Please note that all values here are machine-learned estimates of the indicated method's results, not actual calculations or measurements. Some random noise has been added.

Applied to the Yb/Si(111) heterointerface hosting interstitial Zn (remark: an idealized interface), ML-r2SCAN gives the bulk-to-interface transfer energy (dopant energy at the best interface site minus that in the semiconductor) as about -2.62 eV.
The interfacial work of separation that ML-r2SCAN assigns to InTaO4(010) (wolframite structure) covered first with 1 ML of B and then with Pt(001) (remark: not checked against measurements) is 1.71 J/m².
For a defect pair in HfO2 (P21/c) with As substituting for O next to substitutional Ba on the Hf site, ML-HSE06 gives the binding energy (cost of moving the two defects far apart, all species neutral) as 3.2 eV.
System: one Zr atom in an interstitial position sitting between the IrO2 film and the SiGe(001) surface (remark: an idealized interface); functional: ML-r2SCAN; solute segregation energy (energy with the dopant at its preferred interface site less that with it in the semiconductor): about -2.6 eV.
At the ML-r2SCAN level, the segregation energy (energy change on moving the dopant from inside the semiconductor to its most stable interface site) for an interface between VGe2 and Ge(110) containing C at a site normally held by Ge (remark: an idealized interface) is -0.65 eV.
The value we adopt for the ML-HSE06 binding energy (cost of moving the two defects far apart, all species neutral) of Nb at a site normally held by Ge next to Re on the Si sublattice in SiGe, ordered as zinc blende (the real alloy is random) is 2.63 eV.
Entry for rock salt-type HfN(110) coated with Nb(110), with O at a dose of 1.1e15 cm^-2 at the boundary (remark: this method has passed no lab check, and failed one on pairs that react): ML-r2SCAN+rVV10 relaxed separation energy per unit area = 2.63 J/m2.
For reference, the ML-HSE06 pair binding energy for an interstitial O atom in the first coordination shell of the Zn-on-Si substitution in silicon (remark: all defects neutral) is 0.80 eV.
For the binding energy (separated minus paired, all defects neutral) of a pair of adjacent defects in Si comprising Nb at an interstitial site and one Zn atom in an interstitial position, ML-HSE06 yields about 1.1 eV.
Within ML-r2SCAN, the interfacial work of separation for the Cu(111)/B-ended TaB2(0001) (aluminium diboride structure) interface with B at a coverage of 0.38 ML (remark: not checked against measurements) comes to 2.0 J/m².
The neutral binding energy (referenced to the two isolated neutral defects, positive if pairing is favoured) that ML-HSE06 assigns to a single Ru interstitial paired with Cr occupying one Si site at nearest-neighbour distance in 3C-SiC is 2.3 eV.
Property: pair stabilization energy (energy saved by combining two neutral defects into a neutral complex); system: the Cu interstitial immediately neighbouring Si occupying one Ge site in germanium; ML-HSE06 value: 0.2 eV.
For Zn on the Si sublattice at the interface that Si(110) forms with Ti (hcp) (remark: an idealized interface), the ML-r2SCAN segregation energy (best interface site versus semiconductor bulk, negative values favour pile-up) is -1.95 eV.
[ML-HSE06] The pairwise binding energy for BAs with an extra Na atom between lattice sites sitting right next to a vacant As site (remark: all defects neutral) is about 3.71 eV.
ML-r2SCAN | V on Ge(001) with Te on a host lattice site at the interface (remark: an idealized interface) | best-site segregation energy | -2.5 eV
ML-HSE06 | an extra Zr atom between lattice sites held at a monovacancy with two In substituted in its first shell in silicon | sequential binding energy (energy with which the preformed neutral cluster holds one further neutral interstitial) | 2.00 eV
